Typical value at room temperature, ML-estimated hardness of Eu3TiGePt: 1.82 GPa
Sc3Ga5O12 (scandium gallium oxide) possesses an ML-estimated hardness of 19.1 gigapascals.